Task: estimate the ML-r2SCAN+rVV10 with HSE06 band edges result for a film of TiN(001) on SrF2(110).
Answer: electron barrier 2.10 eV

Task: estimate the ML-r2SCAN+rVV10 with HSE06 band edges result for a film of Be(0001) on Nb2O5(100).
Answer: electron barrier 0.46 eV

Q: What does ML-r2SCAN+rVV10 with HSE06 band edges give for a film of Pt3Sn(111) on LaScO3(001)?
A: The electron barrier is 3.07 eV.

Q: What does ML-r2SCAN+rVV10 with HSE06 band edges give for a film of Ir(001) on HfGeO4(001)?
A: The electron barrier is 2.46 eV.

Q: What does ML-r2SCAN+rVV10 with HSE06 band edges give for a film of Tl(0001) on CaTiO3(001)?
A: The electron barrier is 0.26 eV.

Q: What does ML-r2SCAN+rVV10 with HSE06 band edges give for Rh(001) on Sr-ended SrSnO3(010) (orthorhombic perovskite structure)?
A: The electron barrier is 0.63 eV.

Task: estimate the ML-r2SCAN+rVV10 with HSE06 band edges result for a film of Ti(0001) on AlF3(10−10).
Answer: electron barrier 3.32 eV

Q: What does ML-r2SCAN+rVV10 with HSE06 band edges give for a film of Pt(111) on Y2SiO5(−111)?
A: The electron barrier is 3.90 eV.

Q: What does ML-r2SCAN+rVV10 with HSE06 band edges give for Ni(111) on AlF3(10−10) (rhombohedral trifluoride structure)?
A: The electron barrier is 2.62 eV.

Q: What does ML-r2SCAN+rVV10 with HSE06 band edges give for Cr(110) on ThO2(111) (fluorite structure)?
A: The electron barrier is 1.69 eV.

Task: estimate the ML-r2SCAN+rVV10 with HSE06 band edges result for TiAl(101) on GaN(11−20) (wurtzite structure).
Answer: electron barrier 0.87 eV

Q: What does ML-r2SCAN+rVV10 with HSE06 band edges give for a film of Sn(100) on tetragonal zirconia-type ZrO2(101)?
A: The electron barrier is 1.46 eV.

Task: estimate the ML-r2SCAN+rVV10 with HSE06 band edges result for a film of Ag(001) on corundum-type Ga2O3(0001).
Answer: electron barrier 1.72 eV

Q: What does ML-r2SCAN+rVV10 with HSE06 band edges give for a film of Pt(001) on Si2N2O(010)?
A: The electron barrier is 4.64 eV.

Task: estimate the ML-r2SCAN+rVV10 with HSE06 band edges result for a film of La(111) on ZnGa2O4(001).
Answer: electron barrier 0.11 eV

Task: estimate the ML-r2SCAN+rVV10 with HSE06 band edges result for a film of Rh(111) on Sn-terminated CaSnO3(010).
Answer: electron barrier 1.71 eV

Task: estimate the ML-r2SCAN+rVV10 with HSE06 band edges result for K(110) on BP(110) (zinc blende structure).
Answer: electron barrier 0.86 eV

Task: estimate the ML-r2SCAN+rVV10 with HSE06 band edges result for a film of Pb(001) on rutile-type GeO2(100).
Answer: electron barrier -0.32 eV

Q: What does ML-r2SCAN+rVV10 with HSE06 band edges give for a film of Tl(0001) on Ta3N5(011)?
A: The electron barrier is 0.00 eV.

Task: estimate the ML-r2SCAN+rVV10 with HSE06 band edges result for a film of Pt(111) on Li2SiO3(100).
Answer: electron barrier 4.50 eV

Q: What does ML-r2SCAN+rVV10 with HSE06 band edges give for a film of Pb(001) on rutile-type SiO2(100)?
A: The electron barrier is 1.72 eV.

Q: What does ML-r2SCAN+rVV10 with HSE06 band edges give for a film of AgMg(110) on CdF2(111)?
A: The electron barrier is 0.09 eV.

Q: What does ML-r2SCAN+rVV10 with HSE06 band edges give for a film of Ti(0001) on zinc blende-type BN(110)?
A: The electron barrier is 3.26 eV.

Q: What does ML-r2SCAN+rVV10 with HSE06 band edges give for a film of Sn(100) on Li2O(111)?
A: The electron barrier is 5.09 eV.